Predictions of a model fitted to DFT for known or invented materials (not calculations)

We ran ML-r2SCAN on amorphous Ge44Zn42Si7Ga7 oxide (remark: a learned potential made the glass) and found that its low-frequency dielectric constant is 9.7. We ran ML-r2SCAN on glassy Hf0.64Si0.36O1.455N0.364 (remark: a learned potential made the glass) and found that its low-frequency dielectric constant is 14.2. We ran ML-r2SCAN on glassy (TiO2)0.87(In2O3)0.13 (remark: a learned potential made the glass) and found that its low-frequency dielectric constant is 27.7. We ran ML-r2SCAN on glassy 42MgO·31CaO·27TiO2 (remark: a learned potential made the glass) and found that its low-frequency dielectric constant is 14.5. We ran ML-r2SCAN on amorphous Hf84Si12Zr4 oxide (remark: a learned potential made the glass) and found that its low-frequency dielectric constant is 17.0. When glassy Hf28Ge32Te31Se9 is calculated with ML-r2SCAN (remark: a learned potential made the glass), the low-frequency dielectric constant is 21.2. We ran ML-r2SCAN on glassy (HfO2)0.887(SrO)0.082(Lu2O3)0.031 (remark: a learned potential made the glass) and found that its low-frequency dielectric constant is 18.1. We ran ML-r2SCAN on glassy (Al2O3)0.88(Bi2O3)0.12 (remark: a learned potential made the glass) and found that its low-frequency dielectric constant is 10.4. When amorphous P48Pt30Zr22 oxide is calculated with ML-r2SCAN (remark: a learned potential made the glass), the low-frequency dielectric constant is 9.4. When glassy Hf0.59Al0.41O1.013N0.522 is calculated with ML-r2SCAN (remark: a learned potential made the glass), the low-frequency dielectric constant is 17.6. When glassy 54Ta2O5·23Al2O3·23Ga2O3 is calculated with ML-r2SCAN (remark: a learned potential made the glass), the low-frequency dielectric constant is 13.2. When amorphous Si93B4Al3 oxide is calculated with ML-r2SCAN (remark: a learned potential made the glass), the low-frequency dielectric constant is 3.78.